YThCoC<sub>2</sub> in I4mm by ML-r²SCAN => shear modulus 60 GPa
VPt in Pm-3m, (110) surface by ML-r²SCAN => work function 4.6 eV